Output of a DFT surrogate (not calculations):

an ML model of the study of a defect (r2SCAN+rVV10, against HSE06's band edges) gives a Zn atom occupying a Ga lattice site in tetragonal GaAgS₂ [I4̄2d, No. 122] (remark: further charges may be stable) a defect formation enthalpy at mid-gap E_F under the growth conditions most favourable to the defect of 0.12 eV.